ML-r2SCAN gives Ag2SiTe3 [C2/m] a predicted energy band gap of 0.3 eV.

ML-r2SCAN gives LaAu2GaGe [P4/nmm] a predicted energy band gap of 0.0 eV.

ML-r2SCAN predicts that Ca3Au on amorphous HfO2 (remark: a learned potential made the glass) has a work of adhesion W_ad for rigid separation of 2.6 J m⁻².

ML-r2SCAN predicts that YNbAs2IrOs [R32] has an average lattice thermal conductivity κ_L at 300 K without isotope scattering (Boltzmann transport equation, r2SCAN) of 4 W/m·K.

ML-HSE06 with spin–orbit coupling gives InSb/Zn0.8125Cd0.1875Te on CdTe(001) (remark: this method failed a lab check) a band offset VBM(InSb) − VBM(Zn0.8125Cd0.1875Te) of 0.5 eV.

ML-HSE06 predicts that K2AsHF6 (100) [P1] (from the bulk band edges) has an ionization potential of 7.2 eV.

ML-r2SCAN+U predicts that AcGaNpO6 [P312] has an effective hole mass of 17 m0.

an ML model of the study of adsorption in HSE06 (starting from r2SCAN+rVV10's structures) gives NaDyTi2O6 (010) [Pmn21] a hydrogen adsorption energy calculated with the HSE06 hybrid functional of 0.2 eV.

ML-r2SCAN+D3 gives a-As–Sb–Te (23 at.% As, 16 at.% Sb and 61 at.% Te) (remark: a learned potential made the glass) a predicted E_g (without band tails) of 0.9 eV.

ML-r2SCAN predicts that a neutral niobium vacancy in Nb2Zn4Au [Pmc21] (under niobium-rich conditions) has a formation enthalpy of 2.0 eV.

ML-r2SCAN+rVV10 predicts that amorphous Ni76Hf19Ba5 oxide (remark: a learned potential made the glass) has a formation energy of -2.2 eV/atom.

ML-r2SCAN predicts that a crystalline NbVN2/HfSiO4 stack, with 7 O/nm² at the interface (remark: a learned potential made the glass) has a work of adhesion W_ad for rigid separation of 2.5 J m⁻².

ML-DD-RSH-CAM predicts that a nitrogen-for-selenium substitution in AgCd2InSe4 [I-42m] (remark: further charges may be stable) has an acceptor ionization energy (1-/0) of 0.6 eV.

ML-r2SCAN gives SnVW (100) [I4mm] a workfunction of 4.1 eV.

ML-HSE06 gives BaLaCrTiO6 [Pmma] an electronic part of the relative permittivity (ε_el) of 5.2.

ML-r2SCAN+rVV10 with HSE06 band edges predicts that CaTe(100) on LaYO3(110) has a band offset VBM(CaTe) − VBM(LaYO3) of 2.3 eV.

ML-r2SCAN predicts that Zr4OC2 [Cmcm] (remark: without LO-TO splitting) has a highest Γ-point phonon frequency of 603 cm⁻¹.

ML-r2SCAN+rVV10 with HSE06 band edges predicts that Fm-3m Mg2Si(111) on I-42d CuInS2(101) has a band offset VBM(Mg2Si) − VBM(CuInS2) of 0.8 eV.

ML-r2SCAN predicts that Sc12ThCo3N6 [P4/mmm] has a ΔE_f of -1.2 eV/atom.

ML-r2SCAN with HSE06 band edges predicts that an aluminum vacancy in AlVSiO6 [I-42d] (at the defect's most favorable μ limit) (remark: further charges may be stable) has a formation energy with the Fermi level at midgap of 5.1 eV.

ML-r2SCAN predicts that Sr3Mg2Pd9 (010) [Immm] has a surface formation energy of 1.1 J m⁻².

ML-r2SCAN with HSE06 band edges gives In on Ge's site in Hf3GeO8 [P-43m] (in the growth that favours it most) (remark: further charges may be stable) a formation energy with the Fermi level at midgap of 0.3 eV.

ML-r2SCAN predicts that a-Si-Sc-Ta-O-N (cation ratio Si:Sc:Ta = 85:10:5, N/(N+O) = 0.06) (remark: a learned potential made the glass) has a predicted bandgap energy with band tails included of 3.7 eV.

ML-r2SCAN predicts that a crystalline ScTiN2/SiO2 stack (remark: a learned potential made the glass; this method failed a lab check) has an effective metal work function of 3.4 eV.